Learned estimates of DFT results for possibly hypothetical materials (not simulated directly).

formula & space group & method & frequency of the strongest IR mode [cm^-1] \\
\hline
NiSn2F6 & P-1 & ML-r2SCAN+U+rVV10 and HSE06 & 321 \\
Ca2Ba2PSbS & I4mm & ML-r2SCAN+rVV10 and r2SCAN & 295 \\
Li2BeGeSe4 & I-4 & ML-r²SCAN & 431 \\
cesium hexafluoroantimonate & P4_2/mcm & ML-r²SCAN & 622 \\
FeLuSi2O7 & Pnma & ML-r2SCAN+U and HSE06 & 906 \\
LiYTeO6 & P-31c & ML-r2SCAN+U & 525 \\
HfMnY2S6 & P2_1/c & ML-r2SCAN and HSE06 & 199 \\
HgCaGa4S8 & C2 & ML-r2SCAN and HSE06 & 321 \\
antimony pentaselenide & C2/c & ML-r²SCAN & 113 \\
Mo2CrKO8 & P2/c & ML-r2SCAN+U and HSE06 & 694 \\
BaC2O2N2 & R3c & ML-r²SCAN & 1442 \\
CaCu2O4 & I41/amd & ML-r2SCAN+U and HSE06 & 636 \\
Sr4Nb2Se6O21 & P21/m & ML-r²SCAN & 631 \\
U7SrNa14O30 & I4/mmm & ML-r²SCAN & 526 \\
GeSe2O6 & P2_1/c & ML-r²SCAN & 655 \\
SnZrCa2Ge2O10 & P-1 & ML-r²SCAN & 607 \\
silver orthoborate & P-1 & ML-r²SCAN & 1199 \\
BaNiTlF7 & Cc & ML-r2SCAN+U and HSE06 & 365 \\
Sr9Sc2GaSb3O18 & Cc & ML-r²SCAN & 408 \\
MnRaF4 & Cmc2_1 & ML-PBEsol+U & 252 \\
KAl7In3Sb13 & Cm & ML-r²SCAN & 280 \\
RbCoI3 & P63/mmc & ML-r2SCAN+U and HSE06 & 128 \\
SbC10N2H8Br2 & C2/m & ML-r2SCAN+rVV10 and r2SCAN & 1086 \\
Rb3BiTe3 & P213 & ML-r2SCAN+rVV10 and r2SCAN & 113 \\